Q: What does ML-r2SCAN give for KBS2 (I4/mcm)?
A: The ε∞ (r2SCAN) is 3.68.

Task: estimate the ML-r2SCAN result for Cs3HIBr (P21/m).
Answer: ε∞ (r2SCAN) 2.67

Task: estimate the ML-r2SCAN result for Hf2Ru3Sb2 (hafnium ruthenium antimonide) (R3m).
Answer: ε∞ 23.0

Task: estimate the ML-HSE06 result for CuSiO3 (P4/mbm).
Answer: ε∞ 2.82

Q: What does ML-HSE06 give for In6Cu3Si8Ge4O36 (P-1)?
A: The ε∞ is 3.17.

Q: What does ML-r2SCAN give for Rb4RaZr2Ag4Te9 (C2)?
A: The ε∞ (r2SCAN) is 5.76.

Q: What does ML-HSE06 give for Fe5Te5H2O20F3 (C2/c)?
A: The ε∞ is 4.04.

Task: estimate the ML-HSE06 result for TlCrMo2O8 (thallium chromium molybdenum oxide) (P-3m1).
Answer: ε∞ 3.52